Estimated by a model fitted to DFT

1. low quartz (SiO2), V_O vacancy beside Ba at a Si site: surrogate HSE06 (remark: shallow levels aren't counted) 0/-1 ionization level above the VBM 4.86 eV
2. polar orthorhombic HfO2, nearest-neighbor pair of titanium replacing a hafnium atom and lutetium in place of one hafnium atom: ML-predicted HSE06 (remark: shallow levels aren't counted) transition level above valence band (0/-1) 0.7 eV
3. rhombohedral LaAlO3, Sr on La's site next to interstitial Fe: ML-HSE06 (remark: shallow levels aren't counted) ε(+2/+1) − E_V 1.68 eV
4. β-Ga2O3, one La atom in place of a host Ga atom adjacent to Cl at a site normally held by O: estimated HSE06 (remark: shallow levels aren't counted) position of the +2/+1 level above the VBM 0.34 eV
5. bulk 2H-MoS2, 1NN complex of a vacancy on the S sublattice with Cu occupying one Mo site: ML-HSE06 (remark: shallow levels aren't counted) transition level above valence band (-1/-2) 0.92 eV
6. zincite (ZnO), interstitial Co atom with the Be-on-Zn substitution as its nearest neighbour: surrogate HSE06 (remark: shallow levels aren't counted) E(+3/+2) − E_VBM 0.46 eV
7. orthorhombic Si2N2O, complex of As at a N site and O substituting for N: ML-estimated HSE06 (remark: shallow levels aren't counted) transition level above valence band (+2/+1) 0.58 eV
8. diamond (C), interstitial H directly beside an extra Cu atom between lattice sites: estimated HSE06 (remark: shallow levels aren't counted) transition level above valence band (+2/+1) 0.15 eV
9. zircon, ZrSiO4, Ba_Zr-Mg_Si pair: surrogate HSE06 (remark: shallow levels aren't counted) 0/-2 level relative to the VBM 1.74 eV
10. zinc-blende SiGe (F-43m), interstitial N paired with a Na interstitial, an ordered alloy: ML-estimated HSE06 (remark: shallow levels aren't counted) thermodynamic +1/0 level above the valence band 0.09 eV
11. 4H-SiC, pair made of vanadium substituting for silicon and sodium at an interstitial site: estimated HSE06 (remark: shallow levels aren't counted) charge-state transition level (+/0) referenced to the VBM 1.43 eV
12. fluorite CaF2, Mg_Ca-Zn_Ca pair: ML-predicted HSE06 (remark: shallow levels aren't counted) transition level for 0/-2 relative to the VBM 8.08 eV
13. bixbyite In2O3, Fe at a site normally held by In as a nearest neighbour of one O atom in place of a host In atom: ML-HSE06 (remark: shallow levels aren't counted) energy of the +2/+1 transition above the valence band top 0.92 eV
14. β-Si3N4 (P63/m), Zr at a site normally held by Si adjacent to Na at an interstitial site: estimated HSE06 (remark: shallow levels aren't counted) position of the 0/-1 level above the VBM 4.15 eV
15. ZB GaAs, single As atom replacing Ga as a nearest neighbour of a single Lu atom replacing Ga: ML-HSE06 (remark: shallow levels aren't counted) energy of the +1/0 transition above the valence band top 0.77 eV
16. HfZrO4 (Pc), complex of Hf on the O site and interstitial Na, an ordered alloy: ML-predicted HSE06 (remark: shallow levels aren't counted) 0/-1 level, VBM-referenced 4.73 eV
17. A-type La2O3, 1NN complex of substitutional Be on the La site with substitutional N on the O site: surrogate HSE06 (remark: shallow levels aren't counted) +6/+4 level relative to the VBM 0.93 eV
18. Si-I, Co_i interstitial next to an extra, interstitial Cu atom: surrogate HSE06 (remark: shallow levels aren't counted) location of ε(+1/0) above the valence band edge 0.74 eV
19. quartz-type GeO2, W-on-Ge substitution directly beside C at a site normally held by O: ML-estimated HSE06 (remark: shallow levels aren't counted) thermodynamic charge transition level (0/-1) from the valence band 4.82 eV
20. wurtzite BeO (P63mc), C on Be's site next to interstitial Li: ML-HSE06 (remark: shallow levels aren't counted) (-3/-5) level measured from the valence band maximum 9.33 eV
21. wurtzite GaN, N on Ga's site next to Sr on Ga's site: surrogate HSE06 (remark: shallow levels aren't counted) -1/-2 ionization level above the VBM 3.07 eV
22. 2H-WSe2, Ga occupying one W site adjacent to a single Be interstitial: surrogate HSE06 (remark: shallow levels aren't counted) transition level above valence band (0/-1) 0.61 eV
23. rutile SnO2, Nb on the Sn sublattice paired with C on the O sublattice at nearest-neighbour distance: estimated HSE06 (remark: shallow levels aren't counted) thermodynamic +3/0 level above the valence band 2.16 eV
24. CuAu-I ordered InGaAs2 (P-4m2), Te_As substitution beside a fluorine atom occupying an arsenic site, an ordered alloy: ML-predicted HSE06 (remark: shallow levels aren't counted) thermodynamic charge transition level (+3/+1) from the valence band 0.09 eV